Estimated by a model fitted to DFT

Within ML-r2SCAN+rVV10, hexagonal ScTe(10-13) on trigonal SrZn₂P₂(0001) (remark: this method failed a lab check: work of separation) is found to have an interface separation energy of 1.31 J/m2. P-3m1 Sm2O2S(0001) on Immm Sr2PdO3(001) was studied in ML-r2SCAN+rVV10, where its interface separation energy equals 1.1 J/m2. Within ML-r2SCAN+rVV10, Pmmn Cu3Sn(100) on Pm-3m TlBr(110) (remark: this method failed a lab check: work of separation) is found to have an interface separation energy of 0.58 J/m2. Within ML-r2SCAN+rVV10, fcc Ag(100) on orthorhombic ZrGe₂(010) is found to have an interface separation energy of 2.33 J/m2. orthorhombic V₃B₄(001) on tetragonal Sr₄P₂O(101) was studied in ML-r2SCAN+rVV10 (remark: this method failed a lab check: work of separation), where its interface separation energy equals 1.44 J/m2. P63/mmc WB2(10-12) on P-6m2 WC(10-11) was studied in ML-r2SCAN+rVV10, where its interface separation energy equals 4.89 J/m2. orthorhombic Ag₃Sn(100) on δ-ZnCl₂(100) was studied in ML-r2SCAN+rVV10 (remark: this method failed a lab check: work of separation), where its interface separation energy equals 0.62 J/m2. cubic CdS(100) on cubic RuS₂(100) was studied in ML-r2SCAN+rVV10, where its interface separation energy equals 1.07 J/m2. I4/mmm TiAl3(101) on Fm-3m Li3Sb(111) was studied in ML-r2SCAN+rVV10 (remark: this method failed a lab check: work of separation), where its interface separation energy equals 1.29 J/m2. Within ML-r2SCAN+rVV10, hcp Er(0001) on cubic CoSi(111) is found to have an interface separation energy of 4.29 J/m2. Within ML-r2SCAN+rVV10, tetragonal MnPd(110) on hexagonal Mo₂GaC(0001) is found to have an interface separation energy of 4.18 J/m2. Within ML-r2SCAN+rVV10, monoclinic MoO₂(10-1) on orthorhombic PbBr₂(001) (remark: this method failed a lab check: work of separation) is found to have an interface separation energy of 0.34 J/m2. Pm-3m HfRu(100) on Cmcm CaSO4(010) was studied in ML-r2SCAN+rVV10 (remark: this method failed a lab check: work of separation), where its interface separation energy equals 0.74 J/m2. trigonal InSiTe₃(0001) on hexagonal Ba₄Ta₂O₉(0001) was studied in ML-r2SCAN+rVV10, where its interface separation energy equals 0.42 J/m2. Pnma NiGe(101) on Pnma Ca2Si(011) was studied in ML-r2SCAN+rVV10 (remark: this method failed a lab check: work of separation), where its interface separation energy equals 2.01 J/m2. Within ML-r2SCAN+rVV10, the interface between Co(0001) and Pd-terminated PdCoO₂(0001) (remark: this method has passed no lab check, and failed one on pairs that react) is found to have a work of interfacial separation per unit area of 4.91 J/m2. cubic ScB₁₂(100) on tetragonal NiSi₃P₄(100) was studied in ML-r2SCAN+rVV10 (remark: this method failed a lab check: work of separation), where its interface separation energy equals 2.35 J/m2. α-CdP₂(100) on tetragonal Cu₂ZnGeS₄(110) was studied in ML-r2SCAN+rVV10, where its interface separation energy equals 0.72 J/m2. cubic RuAl(110) on wurtz-stannite Cu₂CdSiSe₄(010) was studied in ML-r2SCAN+rVV10 (remark: this method failed a lab check: work of separation), where its interface separation energy equals 1.49 J/m2. Within ML-r2SCAN+rVV10, P63/mmc Be(0001) on Pnma CaSnO3(100) (remark: this method failed a lab check: work of separation) is found to have an interface separation energy of 2.6 J/m2. TiN(001) on YF3(001) (β-YF3 structure) was studied in ML-r2SCAN+rVV10 (remark: this method failed a lab check: a work of adhesion's change between two substrates), where its work of interfacial separation per unit area equals 1.02 J/m2. Within ML-r2SCAN+rVV10, tetragonal Ta₂Se(001) on hexagonal CdS(10-10) (remark: this method failed a lab check: work of separation) is found to have an interface separation energy of 0.39 J/m2. antifluorite Ir₂P(111) on fcc Cu(100) was studied in ML-r2SCAN+rVV10, where its interface separation energy equals 3.16 J/m2. Within ML-r2SCAN+rVV10, cubic YbHg(100) on cubic Mo₃Si(100) is found to have an interface separation energy of 2.68 J/m2. Within ML-r2SCAN+rVV10, trigonal Ta₂C(10-10) on monoclinic Ni₃Sn₄(001) is found to have an interface separation energy of 3.73 J/m2. Within ML-r2SCAN+rVV10, rock-salt KF(100) on rhombohedral BaSnF₆(01-12) is found to have an interface separation energy of 0.43 J/m2. B20 PdGa(110) on tetragonal TaTe₄(100) was studied in ML-r2SCAN+rVV10, where its interface separation energy equals 1.11 J/m2. Within ML-r2SCAN+rVV10, orthorhombic Pd₃Te₂(110) on antifluorite Ir₂P(100) is found to have an interface separation energy of 2.81 J/m2. the interface between Be(0001) and anatase-structured TiO₂(101) was studied in ML-r2SCAN+rVV10 (remark: this method failed a lab check: a work of adhesion's change between two substrates), where its work of interfacial separation per unit area equals 0.9 J/m2. Within ML-r2SCAN+rVV10, C49 ZrSi₂(021) on bcc Ta(110) is found to have an interface separation energy of 3.86 J/m2. tetragonal Ta₃B₂(111) on hexagonal Hf(0001) was studied in ML-r2SCAN+rVV10, where its interface separation energy equals 4.67 J/m2. Within ML-r2SCAN+rVV10, cubic ZrMo₂(100) on SiO₂(001) [P4₃2₁2] (remark: this method failed a lab check: work of separation) is found to have an interface separation energy of 3.39 J/m2.